Machine-learning estimates, not calculations

ML-estimated r²SCAN+rVV10 run on Gd2BiO2(001)/MoSi2(110) junction finished: work of separation W_sep = 2.7 J/m2
ML-estimated r²SCAN+rVV10 run on HfSiS(001)/BaTe2(101) junction (remark: this method failed a lab check: work of separation) finished: work of separation W_sep = 0.38 J/m2
ML-estimated r²SCAN+rVV10 run on cubic TaN(100)/LiZn(111) junction finished: work of separation W_sep = 1.47 J/m2
ML-estimated r²SCAN+rVV10 run on InP(110)/LaP(100) junction finished: work of separation W_sep = 0.8 J/m2
ML-estimated r²SCAN+rVV10 run on body-centered cubic W(100)/RuIn3(001) junction (remark: this method failed a lab check: work of separation) finished: work of separation W_sep = 3.77 J/m2
ML-estimated r²SCAN+rVV10 run on PdGe(011)/Sr(0001) junction finished: work of separation W_sep = 2.16 J/m2
ML-estimated r²SCAN+rVV10 run on K(110)/Ni3Se2(10-11) junction finished: work of separation W_sep = 1.06 J/m2
ML-estimated r²SCAN+rVV10 run on Hf(10-11)/Ba2Bi2O5(10-1) junction (remark: this method failed a lab check: work of separation) finished: work of separation W_sep = 2.88 J/m2
ML-estimated r²SCAN+rVV10 run on I-43m Ca4Al6O13(100) on R-3m AgScO2(01-12) finished: work of separation W_sep = 1.18 J/m2
ML-estimated r²SCAN+rVV10 run on P42/mnm MoO2(100) on P42/mnm GeO2(100) (remark: this method failed a lab check: work of separation) finished: work of separation W_sep = 0.38 J/m2
ML-estimated r²SCAN+rVV10 run on HfSe3(001)/BiOCl(001) junction finished: work of separation W_sep = 0.22 J/m2
ML-estimated r²SCAN+rVV10 run on Pm-3n Mo3Ga(110) on Fm-3m Pt(111) finished: work of separation W_sep = 5.32 J/m2
ML-estimated r²SCAN+rVV10 run on P63/mmc Co(0001) on Im-3m Ta(100) finished: work of separation W_sep = 4.26 J/m2
ML-estimated r²SCAN+rVV10 run on CaMoO4(101)/BaAgSb(10-10) junction finished: work of separation W_sep = 0.69 J/m2
ML-estimated r²SCAN+rVV10 run on NaAlF4(010)/NdAlO3(01-12) junction finished: work of separation W_sep = 1.12 J/m2
ML-estimated r²SCAN+rVV10 run on Ti-terminated orthorhombic perovskite-structured CaTiO3(010) with a Be(0001) overlayer (remark: this method failed a lab check: a work of adhesion's change between two substrates) finished: work of separation W_sep = 1.55 J/m2
ML-estimated r²SCAN+rVV10 run on Pm-3m ZrRu(111) on P63/mmc SrIn2P2(0001) (remark: this method failed a lab check: work of separation) finished: work of separation W_sep = 3.32 J/m2
ML-estimated r²SCAN+rVV10 run on LaTe(100)/Sr3SiO(010) junction (remark: this method failed a lab check: work of separation) finished: work of separation W_sep = 0.84 J/m2
ML-estimated r²SCAN+rVV10 run on Hf(10-11)/AuBr(001) junction (remark: this method failed a lab check: work of separation) finished: work of separation W_sep = 3.32 J/m2
ML-estimated r²SCAN+rVV10 run on RuAl(111)/hexagonal ZnS(0001)B junction (remark: this method failed a lab check: work of separation) finished: work of separation W_sep = 2.32 J/m2
ML-estimated r²SCAN+rVV10 run on hexagonal GaN(10-10)/YAlO3(110) junction finished: work of separation W_sep = 2.12 J/m2
ML-estimated r²SCAN+rVV10 run on Cu2SnTe3(101)/Rb2PbCl6(111) junction (remark: this method failed a lab check: work of separation) finished: work of separation W_sep = 0.99 J/m2
ML-estimated r²SCAN+rVV10 run on Fm-3m Co2FeAl(111) on Fd-3m ScNi2(100) finished: work of separation W_sep = 4.18 J/m2
ML-estimated r²SCAN+rVV10 run on rhombohedral LaAlO3(10-14)/RbErO2(10-14) junction finished: work of separation W_sep = 1.14 J/m2
ML-estimated r²SCAN+rVV10 run on Fm-3m Ag(100) on I4/mmm ZrAl3(101) finished: work of separation W_sep = 2.39 J/m2
ML-estimated r²SCAN+rVV10 run on Ta4N5(001)/KI(110) junction (remark: this method failed a lab check: work of separation) finished: work of separation W_sep = 0.55 J/m2
ML-estimated r²SCAN+rVV10 run on R-3m Bi(01-12) on P42/mnm RuO2(100) finished: work of separation W_sep = 0.89 J/m2
ML-estimated r²SCAN+rVV10 run on Os(0001)/W5Si3(100) junction finished: work of separation W_sep = 3.55 J/m2
ML-estimated r²SCAN+rVV10 run on ZnO2H2(001)/ferroelectric orthorhombic HfO2(110) junction finished: work of separation W_sep = 1.96 J/m2
ML-estimated r²SCAN+rVV10 run on Mo(100)/Ta(100) junction finished: work of separation W_sep = 5.38 J/m2
ML-estimated r²SCAN+rVV10 run on Pnma TiSi(110) on Pm-3m CsPbF3(100) (remark: this method failed a lab check: work of separation) finished: work of separation W_sep = 1.16 J/m2
ML-estimated r²SCAN+rVV10 run on Ti3AlC2(0001)/RbHoSe2(0001) junction (remark: this method failed a lab check: work of separation) finished: work of separation W_sep = 0.34 J/m2